Predictions of a model fitted to DFT for real and hypothetical materials

When Ti5Ge3 on ZnS(110) is calculated with ML-r²SCAN, the specific interfacial energy is 0.2 J/m².